Neural-network predictions.

Cs2AlInCu2Te6 (P21)
functional: ML-r2SCAN+rVV10
valence-band hole effective mass: 1.3 m₀

ZrMoP2O8 (P-1)
functional: ML-r2SCAN+U
valence-band hole effective mass: 11 m₀

SnAl3Ge3Se5 (P-1)
functional: ML-r2SCAN+rVV10
valence-band hole effective mass: 0.6 m₀

AlCrSnO4 (Pnma)
functional: ML-r2SCAN+U
valence-band hole effective mass: 1.4 m₀

Mg2SrB36H36 (P2_1/c)
functional: ML-r²SCAN
valence-band hole effective mass: 11 m₀

PaKCl6 (Pmma)
functional: ML-r2SCAN, without spin-orbit coupling, averaged at 300 K, over all directions
average hole effective mass: 3 m₀

CrKRb2Br6 (P2_1/c)
functional: ML-r2SCAN+U+rVV10
valence-band hole effective mass: 9 m₀

Sn2ZrHfO6 (P2_1/c)
functional: ML-r2SCAN+rVV10
valence-band hole effective mass: 1.0 m₀

MnPtF6 (P-43m)
functional: ML-r2SCAN+U
valence-band hole effective mass: 7 m₀

Cu2AgInCl4 (I222)
functional: ML-r2SCAN+rVV10
valence-band hole effective mass: 1.4 m₀

SnAsS (P-1)
functional: ML-r2SCAN+rVV10
valence-band hole effective mass: 0.5 m₀

Li2AgAsO4 (Pmn21)
functional: an ML model of a calculation of effective masses (r2SCAN on HSE06's structure, without spin-orbit coupling)
average hole effective mass: 4 m₀

Ni2Ca6Sr3BaO12 (R-3)
functional: ML-r²SCAN
valence-band hole effective mass: 7 m₀

Mn3TiO8 (R-3m)
functional: ML-r2SCAN+U+rVV10
valence-band hole effective mass: 4 m₀

Cd2CuCaF8 (Cmmm)
functional: ML-r2SCAN+U
valence-band hole effective mass: 13 m₀

YEuGe4O7 (P6_3mc)
functional: ML-r²SCAN
valence-band hole effective mass: 4 m₀